Q: What does ML-DFT-r2SCAN give for Zn₂Sr₂O₂TeSe [No. 156]?
A: The B0 is 57 GPa.

Q: What does ML-DFT-r2SCAN give for Ga₃Pt₂CuY₃ [No. 189]?
A: The B0 is 108 GPa.

Task: estimate the ML-r2SCAN+U result for ZnBa4MnWTeO12 [P-3m1].
Answer: B0 127 GPa

Task: estimate the ML-DFT-r2SCAN result for RuSe₂ (ruthenium diselenide) [No. 205].
Answer: B0 151 GPa

Task: estimate the ML-DFT-r2SCAN result for Lu2Co3NiGe6 [I4/mmm].
Answer: B0 135 GPa

Task: estimate the ML-DFT-r2SCAN result for MgSc₃N [No. 194].
Answer: B0 77 GPa

Task: estimate the ML-DFT-r2SCAN result for BeMg₁₂S₁₃ [No. 43].
Answer: B0 60 GPa

Task: estimate the ML-DFT-r2SCAN result for BaNa6Ca3Ge4P2N10 [Cmce].
Answer: B0 76 GPa

Task: estimate the ML-DFT-r2SCAN result for Mn₃RuHf₂ [No. 166].
Answer: B0 125 GPa

Q: What does ML-DFT-r2SCAN give for Hf2Ti2Nb5Si4C3 [Pmm2]?
A: The B0 is 199 GPa.

Task: estimate the ML-DFT-r2SCAN result for Pd₇Mn₂Zr [No. 5].
Answer: B0 160 GPa

Task: estimate the ML-DFT-r2SCAN result for TaInTl₂S₅ [No. 87].
Answer: B0 31.1 GPa

Task: estimate the ML-DFT-PBEsol result for WSc₁₀N₁₁ [No. 12].
Answer: B0 224 GPa

Task: estimate the ML-DFT-PBEsol result for CoYAs [No. 87].
Answer: B0 122 GPa

Task: estimate the ML-DFT-r2SCAN result for Sc₂Ni₉Hf [No. 123].
Answer: B0 175 GPa

Q: What does ML-DFT-r2SCAN give for Nb8N [P42/mnm]?
A: The B0 is 199 GPa.